Estimates for ideal, clean interfaces

| crystal | functional | remark | separation work [J m-2] |
|---|---|---|---|
| Ta<sub>2</sub>Si(101) (CuAl2 structure) with a Pt(001) overlayer | ML-r2SCAN+rVV10 | this method has passed no lab check, and failed one on pairs that react | 5.3 |